Properties predicted by machine learning for materials that may not exist

- Hf₅V₂₅Sn₁₂Pb₁₈ (space group P3̄m1): ML-r²SCAN minimum principal-axis bare plasma energy ħω_p,min 1.2 eV
- Sn₃GaAl (space group Cmcm): ML-r²SCAN elastic constant C11 80 GPa